crystal & theory & remark & electron barrier from the first layer into the second [eV] \\
\hline
Zn0.3125Cd0.6875Se/In0.5Al0.375Ga0.125As on GaAs0.5625P0.4375(001) & ML-HSE06 + SOC & this method failed a lab check & 0.4 \\
Al0.25Ga0.75As0.5Sb0.5/CdS0.5Se0.5 on InP0.5Sb0.5(001) & ML-HSE06 + SOC & this method failed a lab check & -0.4 \\
AlAs0.3125P0.6875/AlAs0.125P0.875 on GaP(110) & ML-HSE06 + SOC & this method failed a lab check & 0.0 \\
Hg$_{0.25}$Mg$_{0.75}$Se$_{0.8125}$Te$_{0.1875}$/GaSb grown on InP(001) & ML-HSE06 + SOC & this method failed a lab check & 0.5 \\
Al$_{0.0625}$Ga$_{0.9375}$As$_{0.625}$P$_{0.375}$/In$_{x}$Al$_{1-x}$P (x = 0.375) grown on GaAs(001) & ML-HSE06 + SOC & this method failed a lab check & -0.2 \\
GaSb/In0.3125Al0.6875As on GaSb(001) & ML-HSE06 + SOC & this method failed a lab check & -0.1 \\
AlAs/Al$_{x}$Ga$_{1-x}$Sb (x = 0.3125) grown on In$_{0.875}$Al$_{0.125}$As(001) & ML-HSE06 + SOC & this method failed a lab check & 0.5 \\
AlAs$_{1-x}$Sb$_{x}$ (x = 0.25)/CdS$_{1-x}$Se$_{x}$ (x = 0.4375) grown on Zn$_{0.5}$Cd$_{0.5}$Se(001) & ML-HSE06 + SOC & this method failed a lab check & -0.9 \\
InAs$_{1-x}$P$_{x}$ (x = 0.375)/InAs$_{1-x}$P$_{x}$ (x = 0.625) grown on InAs(110) & ML-HSE06 + SOC & this method failed a lab check & 0.1 \\
ZnTe/In$_{0.25}$Al$_{0.75}$As$_{0.25}$Sb$_{0.75}$ grown on InAs$_{0.5625}$Sb$_{0.4375}$(001) & ML-HSE06 + SOC & this method failed a lab check & -0.2 \\
Cd0.25Mg0.75S0.375Se0.3125Te0.3125/In0.6875Ga0.3125As on In0.25Al0.75As(001) & ML-HSE06 + SOC & this method failed a lab check & -0.9 \\
In0.5Al0.5P/In0.75Al0.25As0.375Sb0.625 on GaAs(001) & ML-HSE06 + SOC & this method failed a lab check & -0.3 \\
In$_{x}$Ga$_{1-x}$As (x = 0.0625)/Zn$_{0.8125}$Cd$_{0.1875}$S$_{0.875}$Se$_{0.125}$ grown on In$_{0.375}$Ga$_{0.625}$As(001) & ML-HSE06 + SOC & this method failed a lab check & 0.3 \\
Al$_{x}$Ga$_{1-x}$As (x = 0.8125)/GaAs$_{1-x}$P$_{x}$ (x = 0.125) grown on In$_{0.1875}$Al$_{0.0625}$Ga$_{0.75}$As(001) & ML-HSE06 + SOC & this method failed a lab check & -0.2 \\
ZnTe/Zn0.4375Mg0.5625Se on InAs0.3125P0.6875(110) & ML-HSE06 + SOC & this method failed a lab check & -0.8 \\
In$_{0.25}$Al$_{0.125}$Ga$_{0.625}$As/InAs$_{1-x}$P$_{x}$ (x = 0.875) grown on GaAs$_{0.5625}$P$_{0.4375}$(001) & ML-HSE06 + SOC & this method failed a lab check & -0.2 \\
InP/AlAs0.375Sb0.625 on Hg0.1875Mg0.8125Se(110) & ML-HSE06 + SOC & this method failed a lab check & 0.7 \\
Hg$_{0.1875}$Zn$_{0.5}$Mg$_{0.3125}$S$_{0.25}$Te$_{0.75}$/GaAs grown on In$_{0.25}$Al$_{0.75}$Sb(001) & ML-HSE06 + SOC & this method failed a lab check & -0.8 \\
In0.5625Al0.4375P/In0.125Ga0.875As0.8125P0.1875 on InP(001) & ML-HSE06 + SOC & this method failed a lab check & -0.5 \\
In$_{0.6875}$Ga$_{0.3125}$As$_{0.875}$Sb$_{0.125}$/In$_{0.375}$Al$_{0.625}$As$_{0.375}$Sb$_{0.625}$ grown on In$_{0.125}$Al$_{0.875}$Sb(001) & ML-HSE06 + SOC & this method failed a lab check & 1.1 \\
CdTe/CdS$_{1-x}$Te$_{x}$ (x = 0.3125) grown on CdTe(001) & ML-HSE06 + SOC & this method failed a lab check & -0.5 \\
AlAs/ZnS$_{1-x}$Te$_{x}$ (x = 0.625) grown on In$_{0.25}$Al$_{0.75}$P(001) & ML-HSE06 + SOC & this method failed a lab check & 0.3 \\
Al0.3125Ga0.6875N/In0.1875Al0.8125N on GaN(0001) & ML-HSE06 + SOC & this method failed a lab check & 0.0 \\
In$_{x}$Ga$_{1-x}$As (x = 0.125)/Si$_{1-x}$Ge$_{x}$ (x = 0.5625) grown on GaP(001) & ML-HSE06 + SOC & this method failed a lab check & -0.2 \\